Estimated by a model fitted to DFT

{"formula": "α-Al2O3", "case": "S-on-O substitution adjacent to C substituting for O", "xc": "surrogate HSE06", "binding energy of the complex formed via C_O(0) + S_O(0) → C_O–S_O(0) [eV]": 1.26}
{"formula": "diamond cubic Si", "sg": "Fd-3m", "case": "P on the Si site next to interstitial Mn", "xc": "ML-predicted HSE06", "energy gain upon P_Si(+1) + Mn_i(0) + e⁻ → P_Si–Mn_i(0) [eV]": 0.38}
{"formula": "alpha-quartz SiO2", "case": "first-neighbour pair formed by interstitial Be and the Ge_Si substitutional defect", "xc": "ML-estimated HSE06", "stabilization energy of the pair in Ge_Si(0) + Be_i(+2) → Ge_Si–Be_i(+2) [eV]": 0.1}
{"formula": "zinc-blende GaSb", "case": "one Be atom in place of a host Ga atom and Mg on the Ga sublattice on neighbouring sites", "xc": "estimated HSE06", "binding energy for E_F pinned at the conduction band's bottom [eV]": -0.21}
{"formula": "In0.5Ga0.5As, with In and Ga in alternate (001) planes (the real alloy is mostly random)", "case": "Br on As's site next to interstitial Mn", "xc": "ML-HSE06", "binding energy (Fermi level at mid-gap) [eV]": -0.08}
{"formula": "monoclinic HfO2", "case": "Cu_i defect directly beside B occupying one Hf site", "xc": "ML-predicted HSE06", "energy released by the reaction B_Hf(-1) + Cu_i(+1) → B_Hf–Cu_i(0) [eV]": 1.7}
{"formula": "4H-SiC", "case": "nearest-neighbor pair of As at a C site and an As_C substitution", "xc": "surrogate HSE06", "binding energy of the complex formed via As_C(+1) + As_C(+1) → As_C–As_C(+2) [eV]": -0.53}
{"formula": "crystalline InGaZnO4, with Ga and Zn ordered in rows", "case": "Mn in place of one Zn atom paired with substitutional Sr on the Ga sublattice", "xc": "ML-estimated HSE06", "binding energy (positive if they attract) (Mn_Zn(+1) + Sr_Ga(-1) → Mn_Zn–Sr_Ga(0)) [eV]": 0.56}
{"formula": "rutile SnO2", "sg": "P42/mnm", "case": "Cd on Sn's site next to interstitial Cl", "xc": "ML-predicted HSE06", "binding energy (positive if they attract) (Cd_Sn(-1) + Cl_i(+1) → Cd_Sn–Cl_i(0)) [eV]": 1.62}
{"formula": "alpha-quartz GeO2", "sg": "P3121", "case": "Be on Ge's site next to interstitial Cl", "xc": "estimated HSE06", "charge-neutral pair binding energy [eV]": 3.62}
{"formula": "zinc-blende SiGe", "sg": "F-43m", "case": "substitutional B on the Si site in the first coordination shell of one Sb atom in place of a host Ge atom, an ordered alloy", "xc": "ML-estimated HSE06", "neutral binding energy [eV]": 1.61}
{"formula": "bulk hexagonal BN", "case": "Si at a B site paired with a Ta atom occupying a B site", "xc": "ML-estimated HSE06", "binding energy (positive if they attract) (Si_B(-1) + Ta_B(0) → Si_B–Ta_B(-1)) [eV]": 1.46}
{"formula": "tungstenite (WS2)", "sg": "P63/mmc", "case": "Ga on the W sublattice in the first coordination shell of substitutional Si on the S site", "xc": "ML-estimated HSE06", "binding energy for Ga_W(-2) + Si_S(0) → Ga_W–Si_S(-2) [eV]": 0.46}
{"formula": "diamond (C)", "case": "C_i interstitial next to a F_i interstitial", "xc": "ML-HSE06", "binding energy (Fermi level at the conduction band's bottom) [eV]": 0.66}
{"formula": "sphalerite (ZnS)", "case": "Zn_S-Cu_i complex", "xc": "ML-HSE06", "fixed-charge binding energy (q = +1) [eV]": 0.84}
{"formula": "monoclinic ZrO2", "case": "first-neighbour pair formed by Ba at a site normally held by Zr and Cl on the O sublattice", "xc": "ML-HSE06", "binding energy, neutral complex from neutral partners [eV]": 4.01}
{"formula": "hexagonal La2O3", "sg": "P-3m1", "case": "nearest-neighbor pair of Na at a La site and a Ga_La substitution", "xc": "surrogate HSE06", "binding energy for all-neutral constituents [eV]": 0.57}
{"formula": "HfZrO4", "sg": "Pc", "case": "complex of lithium at a hafnium site and magnesium at a hafnium site, an ordered alloy", "xc": "surrogate HSE06", "fixed-charge binding energy (q = -2) [eV]": 0.94}
{"formula": "zircon (ZrSiO4)", "case": "W_Si substitution beside a S_O substitution", "xc": "ML-HSE06", "binding energy with the Fermi level at mid-gap [eV]": 0.42}
{"formula": "germanium", "case": "Bi on Ge's site next to a vacancy of Ge", "xc": "surrogate HSE06", "binding energy (positive if they attract) (Bi_Ge(+1) + v_Ge(-4) → Bi_Ge–v_Ge(-3)) [eV]": 1.75}
{"formula": "2H-AlN", "case": "La substituting for Al adjacent to a single C interstitial", "xc": "surrogate HSE06", "pair binding energy (La_Al(0) + C_i(0) → La_Al–C_i(0)) [eV]": 0.6}
{"formula": "B4 ZnO", "case": "1NN complex of an interstitial H atom with C at an interstitial site", "xc": "ML-HSE06", "neutral complex dissociation energy [eV]": 0.91}
{"formula": "wurtzite GaN", "sg": "P63mc", "case": "Br_N-Sb_Ga pair", "xc": "surrogate HSE06", "charge-conserving binding energy for Br_N(0) + Sb_Ga(+2) + 2 e⁻ → Br_N–Sb_Ga(0) [eV]": 0.45}
{"formula": "alpha-SnO", "sg": "P4/nmm", "case": "In at a Sn site next to an extra, interstitial Cl atom", "xc": "surrogate HSE06", "binding energy of the pair in charge state 0 [eV]": 0.5}